Estimates only: a machine-learned model predicted what each named method would give, and no value below is a calculation or measurement. Some random noise has been added.

According to surrogate r2SCAN, the impurity-modified work of separation for a layer of Pd(111) on a substrate of Ta2C(01-12) (anti-CdI2 type) with nitrogen at 0.86 monolayer coverage sandwiched between them (remark: not checked against measurements) equals 0.8 J/m².
For the work of separation (relaxed separated slabs minus the joined interface, per unit area, with the impurity on its preferred side) of the Zn(0001)/W2C(101) (ζ-Fe2N type) boundary decorated with magnesium at 5.9 atoms per nm² (remark: not checked against measurements), surrogate r2SCAN yields about 1.7 J/m².
What does surrogate r2SCAN+rVV10 give for the relaxed separation energy per unit area of Pt3Sn(111)/O-terminated PdCoO2(0001) (delafossite type) with 12.3 atoms/nm² of fluorine between film and substrate (remark: this method has passed no lab check, and failed one on pairs that react)? 0.33 J/m².
For Ag(111) on WSi2(001) (molybdenum disilicide type) with fluorine at 10.9 atoms per nm² trapped beneath the film (remark: this method has passed no lab check, and failed one on pairs that react), surrogate r2SCAN+rVV10 gives the relaxed separation work as 0.5 J/m².
The surrogate r2SCAN functional places the film-substrate work of separation (including relaxation, with the impurity remaining on the surface where it is more stable) for Y(0001) on TaN(10-11) (ε-TaN structure) with manganese impurities at 1.4e15 cm⁻² trapped beneath the film (remark: not checked against measurements) at 3.6 J/m².
For a system consisting of the Rh(111)/MgO(110) (rock salt type) boundary decorated with 2.4 atoms of aluminum per square nanometre (remark: this method failed a lab check: a work of adhesion's change between two substrates), the surrogate r2SCAN+rVV10 interfacial work of separation is 2.67 J/m².
Within surrogate r2SCAN+rVV10, the relaxed film-substrate work of separation for the interface between Cu(001) and YOF(0001) (rhombohedral oxyfluoride type) containing hydrogen at 0.42 monolayer coverage (remark: this method failed a lab check: a work of adhesion's change between two substrates) comes to 0.4 J/m².
The surrogate r2SCAN+rVV10 work of separation (relaxed, with the impurity staying on whichever surface gives the lower energy) for Cd(0001) on ReB2(10-10) (rhenium diboride type) with 0.92 ML of hydrogen trapped beneath the film (remark: this method has passed no lab check, and failed one on pairs that react) is 1.0 J/m².
For Co(0001) on ZrO2(001) (baddeleyite structure) with boron at an areal density of 2.5 nm^-2 where the two meet (remark: this method failed a lab check: a work of adhesion's change between two substrates), the surrogate r2SCAN+rVV10 relaxed separation energy per unit area is about 1.8 J/m².
When the Ag(001)/TiC(001) (rock salt type) boundary decorated with sulfur impurities at 1.3e15 cm⁻² (remark: this method has passed no lab check, and failed one on pairs that react) is treated with surrogate r2SCAN+rVV10, the separation energy per unit area (after relaxation, impurity kept on the side that minimizes the energy) is 1.0 J/m².
The relaxed work of separation (cost per unit area of detaching the film, with the impurity on the more favourable face) for an overlayer of Ir(111) on Na2O(111) (antifluorite type) with oxygen at a dose of 1.2e15 cm^-2 at the buried interface (remark: not checked against measurements), according to surrogate r2SCAN, is 0.9 J/m².
For the Cu(001)/MgB2(10-11) (aluminium diboride type) stack with 1.4e15 atoms/cm² of zirconium between the layers (remark: this method has passed no lab check, and failed one on pairs that react), the surrogate r2SCAN+rVV10 relaxed separation work is about 3.1 J/m².
